crystal, space group, case, theory, remark, charge-state transition level (+/0) referenced to the VBM [eV]
SnIn2MgAs4, "I-42m, #121", Sb on the Sn site (SbSn), ML-r2SCAN+rVV10 with HSE06 band edges, further charges may be stable, 0.89
magnesium selenate, "Cmcm, #63", Tm on the Mg site (TmMg), ML-r2SCAN with HSE06 band edges, further charges may be stable; 4f levels left out, 3.92
Rb2CdCl4, I4/mmm, Co on Cd's site, ML-DD-RSH-CAM, further charges may be stable, 2.09
Sr2Ag2H4C2S5N4, "P-1, #2", native N interstitial (N_i), ML-r2SCAN with HSE06 band edges, further charges may be stable, 0.89
ordered GaAs0.875P0.125, "F-43m, #216", P-on-Ga antisite defect (PGa), ML-DD-RSH-CAM, further charges may be stable, 1.02
bismuth(III) selenide, "Pnma, #62", F on the Se site (FSe), ML-DD-RSH-CAM, further charges may be stable, 1.46
SnPtPb2O6, "P2_1/c, #14", Pt-on-Pb antisite defect (PtPb), ML-r2SCAN with HSE06 band edges, further charges may be stable, 0.66
MoSrBa2N4, "P1, #1", vacancy on the N sublattice (VN), ML-DD-RSH-CAM, further charges may be stable, 2.73
In4As3P, Pmm2, interstitial H, ML-r2SCAN+rVV10 with HSE06 band edges, further charges may be stable, 0.64
Ga2AlSb3, "Cc, #9", Si on the Ga site (SiGa), ML-HSE06, further charges may be stable, 1.20
InBe2MgSi3N7, "Aem2, #39", vacancy on the N sublattice (VN), ML-HSE06, further charges may be stable, 3.67
manganese(VI) oxide, "Ama2, #40", Ag on the Mn site (AgMn), ML-r²SCAN, further charges may be stable, 0.88
nickel germanate, "I4/mmm, #139", Mn on the Ni site (MnNi), ML-DD-RSH-CAM, further charges may be stable, 2.39
SeGeTe, "Pbca, #61", Br on the Te site (BrTe), ML-r2SCAN with HSE06 band edges, further charges may be stable, 0.87
Cd5OPo4, "I-4m2, #119", In on the Cd site (InCd), ML-HSE06, further charges may be stable, 0.24
MoInAuS4, "P2_1, #4", vacancy on the Mo sublattice (VMo), ML-r2SCAN with HSE06 band edges, further charges may be stable, 0.31